Properties predicted by machine learning for possibly hypothetical materials

TaCuNa2Te4 in C2/c by ML-r²SCAN → r2SCAN high-frequency relative permittivity 6.01